Estimated by a model fitted to DFT

Compound	Case	Method	Remark	E(+1/0) − E_VBM [eV]
Hf0.5Zr0.5O2 in hafnia's polar orthorhombic form, with Hf and Zr in alternate (001) planes	In_Zr-Sr_Zr pair	ML-HSE06	shallow levels aren't counted	0.6